None of the values below was calculated or measured; each is a machine-learned estimate of what the named method would yield. Some random noise has been added.

Property: best-site segregation energy; system: an interface between Sn and Si(111) containing one Pd atom in an interstitial position (remark: an idealized interface); ML-estimated r²SCAN value: about -1.7 eV.
For reference, the ML-estimated r²SCAN interface segregation energy (referenced to the dopant inside the semiconductor, negative if the best interface site attracts it) for one S atom in an interstitial position at the Zr3Si2/Ge(110) interface (remark: an idealized interface) is -1.3 eV.
ML-estimated HSE predicts the binding energy (neutral defects, positive means attraction) for the boron-tellurium pair ($\mathrm{B_{Si}}$–$\mathrm{Te_{C}}$) in 4H-silicon carbide (P6$_{3}$mc) to be 5.09 eV.
The impurity-modified work of separation that ML-estimated r2SCAN+rVV10 assigns to zinc blende-type SiC(110) coated with Au(111), with 1.2e15 atoms/cm² of Zr at the boundary (remark: this method failed its lab check) is 3.9 J/m².
Within the ML-estimated r²SCAN approximation, the best-site segregation energy for a single In atom replacing Si at the buried interface of PdIn-covered SiGe(001) (remark: an idealized interface) takes the value -1.52 eV.
